ML estimates for possibly hypothetical materials.

ML-r²SCAN gives Ge2TaSi2 (#15) a phonon-limited resistivity at 300 K of 38.2 μΩ cm.

ML-r²SCAN predicts that a stack with a mixed oxide of barium (50%) and cesium (50%) between amorphous SiO2 and amorphous HfO2 (remark: a learned potential made the glass; this method failed a lab check; the HfO2 is largely crystalline) has a threshold shift of -1.845 V.

ML-HSE06 with spin–orbit coupling predicts that the In0.1875Al0.125Ga0.6875As/In0.5Al0.5As0.375P0.625 interface grown on Ge(110) (remark: this method failed a lab check) has an electron barrier from the first layer into the second of 0.12 eV.

ML-DD-RSH-CAM with spin-orbit coupling predicts that K5Bi4InSe2O8 (#12) has an estimated band gap of 2.65 eV.

ML-r²SCAN+rVV10 with HSE06 band edges predicts that RbTmS2(10-11)/cubic GeTe(110) (remark: 4f levels left out) has a valence offset (film less substrate) of -1.93 eV.

ML-r²SCAN gives Ba2RuZn3 (P63/mmc) an estimated band gap of 0.00 eV.

ML-r²SCAN with HSE06 band edges gives a Sr-for-Rb substitution (SrRb) in RbOH·H2O (#36) (remark: further charges may be stable) a transition level above valence band (+1/0) of 6.13 eV.

ML-r²SCAN gives a-Nb0.59Al0.29B0.12O2.09 (remark: a learned potential made the glass) a static dielectric constant of 14.6.

ML-r²SCAN+U gives Cs2KFeF6 (#225) (remark: without LO-TO splitting) a highest zone-center phonon frequency of 511 cm-1.

ML-DD-r²SCANH with spin-orbit coupling predicts that CuGa2SbSe2 (#119) has an estimated band gap of 0.49 eV.

ML-r²SCAN+rVV10 predicts that P63/mmc Mg(0001) on P63mc CdBr2(0001) [4H polytype] (remark: this method failed a lab check) has a work of separation of 0.18 J/m².

ML-r²SCAN+rVV10 gives Zn(0001) on SrO(110) (rock salt structure) (remark: this method failed a lab check) a work of separation of 1.34 J/m².

ML-r²SCAN predicts that amorphous Al59As41 oxide (remark: a learned potential made the glass) has a formation energy of -2.64 eV/atom.

ML-r²SCAN predicts that PaAl4VRh3 (C2/m) has a phonon-limited resistivity at 300 K of 53 μΩ cm.

an ML model of the study of a defect (r²SCAN, against HSE06's band edges) predicts that interstitial Zn in SnS2 (Fd-3m) (remark: further charges may be stable) has a defect's formation energy in mid-gap, under the growth that favours it of -0.47 eV.

ML-DD-RSH-CAM predicts that Te vacancy in Ag2SnTe3 (Cc) (remark: further charges may be stable) has a transition level above valence band (0/-1) of 0.48 eV.

ML-r²SCAN predicts that MnCo2SiO5 (Pc) has a bulk modulus of 130 GPa.

ML-RPBE gives the (101) surface of Ba8Rh2Pt (C2/m) an adsorption energy of H by RPBE of -0.49 eV.

ML-r²SCAN+rVV10 gives La4Ir2S (#12) a bulk modulus of 53 GPa.

ML-r²SCAN predicts that the Pd–Ni exchange defect in ScNiPd2 (#63) (charge: 0) has an energy to exchange two nearby atoms of 0.16 eV.

ML-r²SCAN+rVV10 gives a-Ta0.54P0.46Ox (remark: a learned potential made the glass) a Young's modulus of 72 GPa.

ML-HSE predicts that a N vacancy (VN) in Y7GaGe6N16 (#57) (remark: further charges may be stable) has a transition level above valence band (0/-1) of 2.74 eV.

ML-r²SCAN gives the (010) surface of Si2Ge2H2Se5 (#52) (from the bulk band edges) an ionization energy of 5.44 eV.

ML-HSE gives a Cl-for-S substitution (ClS) in CsTmS2 (#166) (remark: further charges may be stable; 4f levels left out) a transition level above valence band (+1/0) of 3.01 eV.